Estimates for ideal, clean interfaces

Compound & Method & Remark & Work of separation [J/m^2] \\
\hline
interface between Ir(111) and δ-MoN-structured MoN(0001) & estimated r²SCAN+rVV10 & this method has passed no lab check, and failed one on pairs that react & 3.25 \\